Output of a DFT surrogate for known or invented materials (not calculations)

Formula & Space group & Method & Predicted VBM–CBM gap [eV] \\
\hline
monoclinic Sc$_{2}$TaP$_{2}$N$_{3}$O$_{6}$ & P2/m, no. 10 & ML-HSE06 & 2.96 \\
trigonal Y$_{4}$ScCu$_{8}$Sb$_{3}$Te$_{16}$ & P3m1, no. 156 & ML-HSE06 & 0.82 \\